Estimates, from a fitted model

Columns: ML-estimated coefficient of thermal conductivity [W/(m K)]; ML-estimated Debye temperature [K]; ML-estimated average atomic volume [Å³]; ML-estimated bulk modulus [GPa]
BaS3W, 1.21 220 23.3 51
Rb3Mn2I2Br9, 0.497 117 34.7 12.9
Ge2Nd2O7, 2.21 435 13.26 133
Mg0.6Zn0.4O, 6.8 690 9.63 160
Sr3Mo2As4, 2.39 239 24.6 55
MgSnAs2, 5.6 265 27.1 54
Cd4Ge0.95As0.05S6Co0.005, 1.59 226 23.5 46.0
Sr4Ag3Br3N2Cl2, 0.95 210 24.1 42.0